Learned estimates of DFT results for possibly hypothetical materials:

- Sr₂FeAg₃In₄ (No. 115): ML-DFT (r2SCAN) plasma frequency ωp 3.49 eV
- ZrScAlN (No. 186): ML-DFT (r2SCAN) plasma frequency ωp 3.64 eV